orthorhombic lanthanum orthotellurate (La₂TeO₆) [P2₁2₁2₁] by ML-r2SCAN → effective hole mass 10.8 m_e
rhombohedral B12 Br12 Cs2 [R3̄] by ML-r2SCAN+rVV10 → effective hole mass 8.5 m_e
monoclinic Ac1 Ca1 O4 [Cm] by ML-r2SCAN → effective hole mass 3.6 m_e
orthorhombic Be1 O5 Si2 [Pnma] by ML-r2SCAN → effective hole mass 4.3 m_e